Compound  Symmetry  Functional  Mean interband ε2 from 800 to 2500 nm
hexagonal La3AuAl3Ga2  P-62m  ML-r²SCAN  35.4
orthorhombic RbAmCrFeTe7  Cmcm  ML-r2SCAN+rVV10  13.0
Ca4Hf2Sb2C3  Pmma  ML-r²SCAN  9.8
orthorhombic Ti3CSb  Imma  ML-r²SCAN  32.5